Surrogate-model predictions

Crystal	Method	Ideal work of separation [J/m²]
Pnma PtGe(001) on Pm-3m CoAl(100)	ML-estimated r2SCAN+rVV10	4.17